Machine-learning estimates for materials that may not exist (not simulated directly).

crystal	space group	case	theory	defect formation energy [eV]
NiCu4N5	P-4m2	neutral N vacancy, N-rich	ML-DFT-r2SCAN	-0.10
Hf2BC	No. 63	v_C[0] defect, C-rich	ML-DFT-r2SCAN	2.37
Ba2SrSc2O6	No. 139	v_O[0] defect, O-rich	ML-DFT-r2SCAN	6.29
Re8Al7Si9	No. 99	v_Re[0] defect, Re-rich	ML-DFT-r2SCAN	2.27
TlYMo2O8	No. 82	v_Tl[0] defect, Tl-rich	ML-DFT-r2SCAN	1.86
InAl7N8	No. 216	v_N[0] defect, N-rich	ML-DFT-r2SCAN	4.50
Pd3As2S6	R3	neutral As vacancy, As-rich	ML-DFT-r2SCAN	1.81
Ti5O7	No. 7	v_Ti[0] defect, Ti-rich	ML-DFT-r2SCAN	1.76
TiIn2Ge	P63/mmc	neutral Ti vacancy, Ti-rich	ML-DFT-r2SCAN	1.40
SrMnC	No. 129	v_C[0] defect, C-rich	ML-DFT-r2SCAN	1.78
skutterudite NdOs4Sb12	-	v_Nd[0] defect, Nd-rich	ML-DFT-r2SCAN	4.13
LaTeO5	No. 2	v_La[0] defect, La-rich	ML-DFT-r2SCAN	13.81
Sm2PdO4	No. 38	v_Sm[0] defect, Sm-rich	ML-r²SCAN+rVV10	11.30
In3Al5O12	No. 230	v_O[0] defect, O-rich	ML-DFT-r2SCAN	5.59
MnSn	P213	neutral Mn vacancy, Mn-rich	ML-DFT-r2SCAN	0.42
Hf15MoO32	No. 1	v_O[0] defect, O-rich	ML-r²SCANh	5.80
Ir2MnSn	Pn-3	neutral Sn vacancy, Sn-rich	ML-DFT-r2SCAN	2.39
TiNi2Pt	No. 63	v_Ti[0] defect, Ti-rich	ML-DFT-r2SCAN	3.93
In2TeSe	No. 187	v_Te[0] defect, Te-rich	ML-r²SCAN+rVV10	2.11
Ba12Sb6IrPd4	No. 25	v_Ir[0] defect, Ir-rich	ML-DFT-r2SCAN	-0.03
LaPtZn	F-43m	neutral Pt vacancy, Pt-rich	ML-DFT-r2SCAN	2.15
AuGaTe2	No. 135	v_Au[0] defect, Au-rich	ML-DFT-r2SCAN	0.50
GeTa2O7	Cm	neutral Ta vacancy, Ta-rich	ML-r²SCAN+U	15.68
Sr2AgZr4Al3	P-4m2	neutral Ag vacancy, Ag-rich	ML-DFT-r2SCAN	1.23
PmBi11W4Te4O42	No. 1	v_O[0] defect, O-rich	ML-r²SCAN+U	1.46
CsGaTe2	No. 12	v_Cs[0] defect, Cs-rich	ML-DFT-r2SCAN	3.57
AuSn	No. 198	v_Sn[0] defect, Sn-rich	ML-DFT-r2SCAN	0.43
Ca2GeS4	No. 14	v_Ca[0] defect, Ca-rich	ML-DFT-r2SCAN	6.81
YNi2Co2	No. 139	v_Ni[0] defect, Ni-rich	ML-DFT-r2SCAN	1.24
Ca4HfO4	No. 129	v_O[0] defect, O-rich	ML-DFT-r2SCAN	6.75
BaNiN	No. 62	v_N[0] defect, N-rich	ML-DFT-r2SCAN	2.40
Sc3W3N	No. 227	v_W[0] defect, W-rich	ML-DFT-r2SCAN	2.38